Calculated results with some random noise added

Ga on Al's site next to Y on Al's site in α-Al2O3 was studied in approximate HSE06, where its stabilization energy of the pair in Ga_Al(0) + Y_Al(+1) → Ga_Al–Y_Al(+1) equals 0.04 eV.

Within approximate HSE06, N replacing an O atom next to interstitial F in monoclinic ZrO2 [P21/c] (remark: N_O–F_i(+3) can rearrange into a lower defect; the host may rearrange around N_O–F_i(+3); N_O–F_i can rearrange into a lower defect; F_i can rearrange into a lower defect) is found to have a charge-conserving binding energy for N_O(+4) + F_i(-1) → N_O–F_i(+3) of 2.33 eV.

Within approximate HSE06, a single W atom replacing In adjacent to the V_In defect in bixbyite In2O3 [Ia-3] is found to have a E_B (neutral) of 5.56 eV.

The nearest-neighbour pair of Ge at a site normally held by Si and the Cu interstitial in diamond cubic Si [Fd-3m] was studied in approximate HSE06, where its binding energy (Fermi level at the conduction band's bottom) equals -0.2 eV.

Within approximate HSE06, F on O's site next to a vacancy of Si in alpha-quartz SiO2 [P3221] is found to have a complex binding energy for total charge +1 of 3.21 eV.

The 1NN complex of a single O vacancy with C at a site normally held by O in monoclinic HfO2 [P21/c] was studied in approximate HSE06, where its binding energy (positive if they attract) (between neutral defects) equals 3.58 eV.

The N_O-Y_La complex in hexagonal La2O3 was studied in approximate HSE06 (remark: the host may rearrange around N_O–Y_La(+5); N_O–Y_La(+5) may not be converged; the host may rearrange around N_O(+5); N_O(+5) may not be converged), where its complex binding energy for total charge +5 equals 0.49 eV.

F on the O site beside Al in place of one Y atom in C-type Y2O3 was studied in approximate HSE06, where its fixed-charge binding energy (q = +1) equals 0.44 eV.

Within approximate HSE06, the P_In-V_In complex in cubic InP [F-43m] (remark: P_In–v_In can rearrange into a lower defect; v_In(0) can rearrange into a lower defect; the host may rearrange around v_In(0); v_In can rearrange into a lower defect) is found to have a binding energy of the neutral pair of 2.28 eV.

The Zn_Sn substitutional defect directly beside a single Sb atom replacing Sn in rutile SnO2 [P42/mnm] was studied in approximate HSE06, where its fixed-charge binding energy (q = +1) equals 0.01 eV.

A complex of a B atom occupying a Si site and N on the O site in zircon-type HfSiO4 was studied in approximate HSE06 (remark: B_Si–N_O(+4) has rearranged away from the named sites; N_O(+5) may not be converged; the host may rearrange around N_O(+5)), where its equilibrium binding energy at the valence band's top equals 2.5 eV.

Hf on Ga's site next to Zr on Ga's site in β-Ga2O3 was studied in approximate HSE06, where its E_B (neutral) equals 0.07 eV.

Within approximate HSE06, the first-neighbour pair formed by the N-on-C substitution and interstitial H in 3C-SiC is found to have a binding energy of the 0 complex of 0.63 eV.

As on C's site next to Be on C's site in C [Fd-3m] was studied in approximate HSE06, where its binding energy, neutral complex from neutral partners equals 6.5 eV.

Sodium substituting for zinc beside lithium at a zinc site in wurtzite ZnO [P63mc] was studied in approximate HSE06 (remark: a level of Li_Zn(0) may be missing; Li_Zn probably holds its hole too weakly here; a level of Na_Zn may be missing), where its binding energy of the neutral pair equals -0.04 eV.

Within approximate HSE06, a complex of C on the Si site and Ti in place of one Si atom in beta-Si3N4 is found to have a pair binding energy (C_Si(0) + Ti_Si(-1) → C_Si–Ti_Si(-1)) of 0.69 eV.

The F-on-O substitution paired with B on the Be sublattice at nearest-neighbour distance in wurtzite BeO was studied in approximate HSE06 (remark: B_Be–F_O can rearrange into a lower defect), where its energy lowering upon pairing, B_Be(-1) + F_O(-1) → B_Be–F_O(-2) equals 2.21 eV.

Ga on Al's site next to a vacancy of N in wurtzite AlN [P63mc] was studied in approximate HSE06, where its association energy for Ga_Al(0) + v_N(+3) → Ga_Al–v_N(+3) equals 0.53 eV.

Within approximate HSE06, a single O atom replacing Se directly beside interstitial H in 2H-WSe2 [P63/mmc] is found to have a neutral-state association energy of 0.08 eV.

Within approximate HSE06, the Na_Mg-V_O pair in rock-salt MgO is found to have an association energy for Na_Mg(-1) + v_O(+1) → Na_Mg–v_O(0) of 0.41 eV.

Within approximate HSE06, the nearest-neighbour pair of the Si_Hf substitutional defect and F on the O sublattice in HfZrO4 [Pc] (an ordered alloy) (remark: some electrons of F_O–Si_Hf(-2) may be the host's own; some electrons of Si_Hf(-2) may be the host's own) is found to have a binding energy associated with F_O(0) + Si_Hf(-2) → F_O–Si_Hf(-2) of 0.99 eV.

Within approximate HSE06, substitutional S on the N site adjacent to a single N vacancy in wurtzite GaN is found to have a binding energy of the neutral pair of 1.68 eV.

Within approximate HSE06, Cu on Ga's site next to interstitial Li in zinc-blende GaAs [F-43m] is found to have an equilibrium binding energy at mid-gap of 1.08 eV.

The V_O-H_i pair in hexagonal GeO2 was studied in approximate HSE06, where its binding energy (positive if they attract) (v_O(0) + H_i(+1) → v_O–H_i(+1)) equals 0.08 eV.